Estimates, from a fitted model

Columns: ML-estimated lattice thermal conductivity [W m⁻¹ K⁻¹]; ML-estimated elastic modulus [gigapascals]; ML-estimated formation enthalpy [eV per atom]
RuGe0.1Sb2Te0.9 | 1.33 102 -0.28
InHgKSe3 | 0.62 30.2 -0.76
BiAlSe2 | 1.45 48.5 -0.70
GeBi3SbS7 | 0.71 48.8 -0.34
Pb0.72Ge0.28Se | 0.85 56 -0.44
EuCd2Si2 | 2.84 84 -0.34